Neural-network predictions for real and hypothetical materials

Compound & Space group & Theory & Remark & Maximum zone-center phonon frequency (no LO-TO splitting) [cm⁻¹] \\
\hline
Mg4 N6 Ta1 V1 & C2/m & ML-r²SCAN & without LO-TO splitting & 747 \\
BaSrTa12O32 & Amm2 & ML-r²SCAN & without LO-TO splitting & 945 \\
NdRhGe2 & Cmcm & ML-r²SCAN & without LO-TO splitting & 256 \\
Zn2SnS4 & Pnma & ML-r²SCAN & without LO-TO splitting & 382 \\
Al2 Ba1 Ca2 N4 & Cm & ML-r²SCANh & without LO-TO splitting & 735 \\
CaScAlSiO6 & P-1 & ML-r²SCAN & without LO-TO splitting & 983 \\
Ca4 Hg2 Ni3 O15 W1 & R-3 & ML-r²SCAN & without LO-TO splitting & 735 \\
P6 Si2 Sr5 & C2/c & ML-r²SCAN & without LO-TO splitting & 479 \\